Estimates for ideal, clean interfaces

Within estimated r2SCAN+rVV10, a film of Pt(111) (Fm-3m) on Li2O(111) (Fm-3m) (remark: this method failed a lab check: work of separation) is found to have a work of separation W_sep of 0.9 J m-2. Within estimated r2SCAN+rVV10, Fm-3m PtIn2(111) on Pm-3m PdCu3(111) is found to have a work of separation W_sep of 2.24 J m-2. Within estimated r2SCAN+rVV10, a film of Pt3Ge2(100) (Pnma) on PtTe(0001) (R-3m) is found to have a work of separation W_sep of 1.56 J m-2. a film of PdCoO2(0001) (R-3m) on BN(111)B (F-43m) was studied in estimated r2SCAN+rVV10 (remark: this method failed a lab check: work of separation), where its work of separation W_sep equals 4.98 J m-2. Within estimated r2SCAN+rVV10, a film of YSi2(10-11) (P6/mmm) on TaIr3(110) (Pm-3m) is found to have a work of separation W_sep of 4.33 J m-2. a film of TiNiSn(110) (F-43m) on GeO2(110) (P4_2/mnm) was studied in estimated r2SCAN+rVV10, where its work of separation W_sep equals 1.67 J m-2. Within estimated r2SCAN+rVV10, a film of SrRuO3(100) (Pnma) on CuInSe2(110) (I-42d) (remark: this method failed a lab check: work of separation) is found to have a work of separation W_sep of 1.37 J m-2. Ce(001)/B-terminated ScB2(11−21) (aluminium diboride type) was studied in estimated r2SCAN+rVV10 (remark: this method has passed no lab check, and failed one on pairs that react), where its work of separation W_sep equals 3.69 J m-2. Within estimated r2SCAN+rVV10, a film of TiAl(101) (P4/mmm) on HfO2(001) (Pbca) (remark: this method failed a lab check: work of separation) is found to have a work of separation W_sep of 2.16 J m-2. a film of TmAu(100) (Pm-3m) on Y5Si3(10-10) (P6_3/mcm) was studied in estimated r2SCAN+rVV10, where its work of separation W_sep equals 2.86 J m-2. a film of MnAl(001) (P4/mmm) on Hf(10-11) (P6_3/mmc) was studied in estimated r2SCAN+rVV10, where its work of separation W_sep equals 4.04 J m-2. R-3m Bi(0001) on Pm-3m KZnF3(100) was studied in estimated r2SCAN+rVV10 (remark: this method failed a lab check: work of separation), where its work of separation W_sep equals 0.4 J m-2. Within estimated r2SCAN+rVV10, a film of HoHg(110) (Pm-3m) on Ag2F(10-10) (P-3m1) is found to have a work of separation W_sep of 3.14 J m-2. I41/amd MoB(001) on P3121 Te(10-10) was studied in estimated r2SCAN+rVV10 (remark: this method failed a lab check: work of separation), where its work of separation W_sep equals 1.56 J m-2. F-43m LiAlSi(100) on P4/nmm LaCuOSe(100) was studied in estimated r2SCAN+rVV10, where its work of separation W_sep equals 1.46 J m-2. a film of LaMg2(100) (Fd-3m) on TiAlN2(001) (P4/mmm) [rock salt (100)] was studied in estimated r2SCAN+rVV10, where its work of separation W_sep equals 1.41 J m-2. a film of RbSmS2(10-14) (R-3m) on SnF3(100) (Fm-3m) was studied in estimated r2SCAN+rVV10, where its work of separation W_sep equals 0.66 J m-2. a film of Ta(110) (Im-3m) on CuAl2(101) (I4/mcm) was studied in estimated r2SCAN+rVV10, where its work of separation W_sep equals 3.75 J m-2. Within estimated r2SCAN+rVV10, a film of Co(100) (Fm-3m) on LuNbO4(110) (C2/c) (remark: this method failed a lab check: work of separation) is found to have a work of separation W_sep of 1.03 J m-2. Within estimated r2SCAN+rVV10, P-3m1 SrZn2As2(10-11) on R3m GeTe(11-20) is found to have a work of separation W_sep of 0.49 J m-2. a film of Ni3Si(111) (Pm-3m) on Cu3Al(001) (Pmmn) was studied in estimated r2SCAN+rVV10, where its work of separation W_sep equals 3.86 J m-2. Pm-3m TbZn(110) on P4/nmm LiOH(001) was studied in estimated r2SCAN+rVV10 (remark: this method failed a lab check: work of separation), where its work of separation W_sep equals 0.86 J m-2. Within estimated r2SCAN+rVV10, a film of FeNi3(111) (Pm-3m) on Ag2F(10-10) (P-3m1) is found to have a work of separation W_sep of 2.02 J m-2. Within estimated r2SCAN+rVV10, a film of TiSi(001) (Pnma) on As(0001) (R-3m) is found to have a work of separation W_sep of 1.44 J m-2. P-3m1 Ho2O2Se(01-11) on Pmmm KAuO2(011) was studied in estimated r2SCAN+rVV10, where its work of separation W_sep equals 0.72 J m-2. Within estimated r2SCAN+rVV10, a film of BaPd(111) (Cmcm) on CoSn2(101) (I4/mcm) is found to have a work of separation W_sep of 1.5 J m-2. a film of Cu3Al(001) (Pmmn) on Al(111) (Fm-3m) was studied in estimated r2SCAN+rVV10, where its work of separation W_sep equals 2.75 J m-2. Within estimated r2SCAN+rVV10, a film of CaGa2As2(10-14) (R-3m) on BaO2(001) (I4/mmm) is found to have a work of separation W_sep of 0.76 J m-2. a film of Mo2C(101) (Pbcn) on TaN(10-10) (P-62m) was studied in estimated r2SCAN+rVV10, where its work of separation W_sep equals 4.86 J m-2. Within estimated r2SCAN+rVV10, K(110)/SrF2(111) (fluorite type) (remark: this method failed a lab check: a work of adhesion's change between two substrates) is found to have a work of separation W_sep of 0.28 J m-2. Im-3m Na(110) on P-6m2 ZrTe(11-20) was studied in estimated r2SCAN+rVV10, where its work of separation W_sep equals 0.68 J m-2. Within estimated r2SCAN+rVV10, a film of Ti(0001) (P6_3/mmc) on K2PdCl4(001) (P4/mmm) (remark: this method failed a lab check: work of separation) is found to have a work of separation W_sep of 2.37 J m-2.